Estimated by a model fitted to DFT

compound, case, functional, remark, result
alpha-beryllium oxide, nitrogen–selenium defect pair (N_{O}–Se_{O}), estimated HSE06, shallow levels aren't counted, E_CBM - E(+1/0) 6.9 eV
gallium phosphide (GaP), "interstitial hafnium diffusion, net charge +4", ML-r2SCAN, -, migration barrier 2.39 eV